Calculated results with some random noise added

approximate HSE06 gives F on O's site next to a vacancy of Hf in monoclinic HfO2 (remark: the host may rearrange around F_O–v_Hf(0); the host may rearrange around v_Hf(0)) a neutral-state association energy of 4.7 eV.
approximate HSE06 gives a complex of the B-on-C substitution and one B atom in place of a host Si atom at nearest-neighbour separation in 3C-SiC in F-43m a defect-pair binding energy for B_C(0) + B_Si(-1) → B_C–B_Si(-1) of 0.81 eV.
approximate HSE06 gives a single Ga atom replacing Zr immediately neighbouring a vacancy on the O sublattice in monoclinic ZrO2 a charge-conserving binding energy for Ga_Zr(0) + v_O(+2) → Ga_Zr–v_O(+2) of 0.65 eV.